# Values estimated by a neural network for real and hypothetical materials (not calculations)

Q: What does ML-r2SCAN give for the amorphous SiO<sub>2</sub>/HfO<sub>2</sub> interface modified by an oxide layer of 75 at.% Ge and 25 at.% Na on a cation basis (remark: a learned potential made the glass; this method failed a lab check; the HfO2 is largely crystalline)?
A: The threshold voltage shift is -0.55 V.

Task: estimate the ML-r2SCAN result for a neutral C vacancy in Mn4AuGeC2 (space group P-6m2) (C-rich).
Answer: defect formation energy 0.5 eV

Q: What does ML-r2SCAN give for VPd<sub>3</sub>/AlGaN<sub>2</sub>(0001)?
A: The specific interface energy γ<sub>i</sub> is 1.4 J m⁻².

Q: What does ML-r²SCAN+rVV10 give for one sodium and one sulfur atom with their lattice sites swapped in Na<sub>3</sub>AlS<sub>3</sub> (space group #14) (charge: 0)?
A: The total energy change on exchanging the positions of two nearby atoms is 3.7 eV.